Surrogate-model predictions

Within ML-estimated hybrid DFT (HSE06), C on O's site next to a vacancy of O in hexagonal La2O3 (P-3m1) is found to have a pair binding energy (isolated defects minus complex) for (C_O–V_O)^2+ from C_O^0 + V_O^2+ of 0.52 eV.
Within ML-hybrid DFT (HSE06), a defect pair of Sn at the Al position and Te at the N position in w-aluminum nitride is found to have a pair binding energy (isolated defects minus complex) for (Sn_Al–Te_N)^3+ from Sn_Al^+ + Te_N^2+ of -1.08 eV.
Within ML-hybrid DFT (HSE06), a defect pair of the O vacancy and a Fe interstitial in sapphire (aluminum oxide) is found to have a pair binding energy (isolated defects minus complex) for (V_O–Fe_i)^4+ from V_O^2+ + Fe_i^2+ of -0.91 eV.
Within ML-estimated hybrid DFT (HSE06), a defect pair of P at the Ga position and the N vacancy in hexagonal gallium nitride is found to have a pair binding energy (isolated defects minus complex) for (P_Ga–V_N)^0 from P_Ga^0 + V_N^0 of 1.98 eV.
A defect pair of Be at the Hf position and W at the Hf position in m-hafnia was studied in ML-predicted hybrid DFT (HSE06), where its pair binding energy (isolated defects minus complex) for EF at the CBM equals -0.52 eV.
Within estimated hybrid DFT (HSE06), a defect pair of Al at the Ge position and the Si vacancy in zinc-blende Si0.5Ge0.5 (F-43m) (ordered alloy phase) is found to have a pair binding energy (isolated defects minus complex) for (Al_Ge–V_Si)^- from Al_Ge^- + V_Si^0 of 0.74 eV.
Within estimated hybrid DFT (HSE06), Al on Zn's site next to Zr on Zn's site in InGaZnO4 (P2/m) (an ordered alloy) is found to have a pair binding energy (isolated defects minus complex) for (Al_Zn–Zr_Zn)^3+ from Al_Zn^+ + Zr_Zn^2+ of -0.53 eV.
Within surrogate hybrid DFT (HSE06), a defect pair of substitutional Ge and a lattice vacancy in cubic diamond (carbon) is found to have a pair binding energy (isolated defects minus complex) for (Ge_C–V_C)^0 from Ge_C^0 + V_C^0 of 6.32 eV.
Within ML-estimated hybrid DFT (HSE06), a defect pair of As at the Si position and Ca at the Si position in β-silicon nitride is found to have a pair binding energy (isolated defects minus complex) for (As_Si–Ca_Si)^3- from As_Si^- + Ca_Si^2- of -0.57 eV.
Within ML-hybrid DFT (HSE06), a defect pair of Be at the Si position and a Cr interstitial in 4H-silicon carbide is found to have a pair binding energy (isolated defects minus complex) for (Be_Si–Cr_i)^0 from Be_Si^- + Cr_i^+ of 3.19 eV.
Within ML-predicted hybrid DFT (HSE06), a defect pair of antisite As on the Al sublattice and Re at the Al position in zinc-blende aluminum arsenide (F-43m) is found to have a pair binding energy (isolated defects minus complex) for (As_Al–Re_Al)^+ from As_Al^+ + Re_Al^0 of 0.36 eV.
Within ML-estimated hybrid DFT (HSE06), O on S's site next to interstitial H in zinc-blende ZnS (F-43m) is found to have a pair binding energy (isolated defects minus complex) for neutral pair from neutral constituents of 0.8 eV.
Within ML-estimated hybrid DFT (HSE06), Ca on Cd's site next to N on Te's site in zinc-blende CdTe (F-43m) is found to have a pair binding energy (isolated defects minus complex) for neutral pair from neutral constituents of 0.48 eV.
Ge on In's site next to Mn on Ga's site in CuAu-I ordered InGaAs2 (P-4m2) (an ordered alloy) was studied in surrogate hybrid DFT (HSE06), where its pair binding energy (isolated defects minus complex) for (Ge_In–Mn_Ga)^0 from Ge_In^+ + Mn_Ga^- equals 0.3 eV.
A defect pair of substitutional Te and substitutional Te in diamond-cubic germanium (Fd-3m) was studied in estimated hybrid DFT (HSE06), where its pair binding energy (isolated defects minus complex) for EF at midgap equals -0.88 eV.
A defect pair of Si at the Ti position and a Li interstitial in rutile titanium dioxide (P42/mnm) was studied in ML-hybrid DFT (HSE06), where its pair binding energy (isolated defects minus complex) for neutral pair from neutral constituents equals 0.15 eV.
A defect pair of Mg at the B position and a Li interstitial in h-boron nitride was studied in ML-estimated hybrid DFT (HSE06), where its pair binding energy (isolated defects minus complex) for (Mg_B–Li_i)^0 from Mg_B^- + Li_i^+ equals 2.32 eV.
Within ML-estimated hybrid DFT (HSE06), a defect pair of Sc at the Ca position and Si at the Ca position in cubic calcium fluoride is found to have a pair binding energy (isolated defects minus complex) for (Sc_Ca–Si_Ca)^+ from Sc_Ca^+ + Si_Ca^0 of 0.49 eV.
Within surrogate hybrid DFT (HSE06), a defect pair of Al at the Hf position and Ge at the Si position in hafnium silicate (I41/amd) is found to have a pair binding energy (isolated defects minus complex) for (Al_Hf–Ge_Si)^0 from Al_Hf^0 + Ge_Si^0 of 0.34 eV.
A defect pair of N at the O position and W at the Be position in wurtzite beryllium oxide was studied in surrogate hybrid DFT (HSE06), where its pair binding energy (isolated defects minus complex) for neutral pair from neutral constituents equals 5.04 eV.
Within ML-hybrid DFT (HSE06), a defect pair of Ag at the Zr position and Mg at the Hf position in ordered Hf0.5Zr0.5O2 (Pc) (ordered alloy phase) is found to have a pair binding energy (isolated defects minus complex) for (Ag_Zr–Mg_Hf)^+ from Ag_Zr^0 + Mg_Hf^+ of 1.12 eV.
A defect pair of substitutional Pd and substitutional Se in diamond cubic silicon (Fd-3m) was studied in ML-predicted hybrid DFT (HSE06), where its pair binding energy (isolated defects minus complex) for neutral pair from neutral constituents equals 1.53 eV.
A defect pair of Be at the Si position and an O self-interstitial in quartz (silica) (P3221) was studied in ML-predicted hybrid DFT (HSE06), where its pair binding energy (isolated defects minus complex) for (Be_Si–O_i)^4- from Be_Si^2- + O_i^2- equals -2.61 eV.
Within ML-predicted hybrid DFT (HSE06), a defect pair of Ca at the Ga position and Sn at the Ga position in β-gallium(III) oxide (C2/m) is found to have a pair binding energy (isolated defects minus complex) for (Ca_Ga–Sn_Ga)^+ from Ca_Ga^0 + Sn_Ga^+ of 0.14 eV.
Within ML-hybrid DFT (HSE06), a defect pair of Sn at the Ga position and Ta at the Ga position in ZB gallium arsenide is found to have a pair binding energy (isolated defects minus complex) for EF at the VBM of -0.56 eV.
A defect pair of C at the In position and Sn at the In position in bixbyite indium(III) oxide was studied in ML-estimated hybrid DFT (HSE06), where its pair binding energy (isolated defects minus complex) for (C_In–Sn_In)^3+ from C_In^2+ + Sn_In^+ equals -0.26 eV.
Within ML-predicted hybrid DFT (HSE06), interstitial Be next to interstitial Cr in rutile GeO2 (P42/mnm) is found to have a pair binding energy (isolated defects minus complex) for (Be_i–Cr_i)^2+ from Be_i^2+ + Cr_i^0 of 0.86 eV.
A defect pair of La at the W position and the W vacancy in tungstenite (tungsten disulfide) (P63/mmc) was studied in ML-hybrid DFT (HSE06), where its pair binding energy (isolated defects minus complex) for (La_W–V_W)^+ from La_W^+ + V_W^0 equals 2.75 eV.
Cl on O's site next to interstitial Zn in wurtzite ZnO (P63mc) was studied in ML-predicted hybrid DFT (HSE06), where its pair binding energy (isolated defects minus complex) for EF at midgap equals -1.07 eV.
Within estimated hybrid DFT (HSE06), a defect pair of Hf at the Zr position and W at the Zr position in monoclinic zirconium dioxide is found to have a pair binding energy (isolated defects minus complex) for Fermi level at the host's own trapped hole's level of 0.05 eV.
A defect pair of Fe at the Si position and a Co interstitial in sinoite (disilicon dinitride oxide) was studied in estimated hybrid DFT (HSE06), where its pair binding energy (isolated defects minus complex) for neutral pair from neutral constituents equals 5.25 eV.
A defect pair of Be at the Ga position and a Li interstitial in zinc-blende gallium antimonide was studied in surrogate hybrid DFT (HSE06), where its pair binding energy (isolated defects minus complex) for neutral pair from neutral constituents equals 1.01 eV.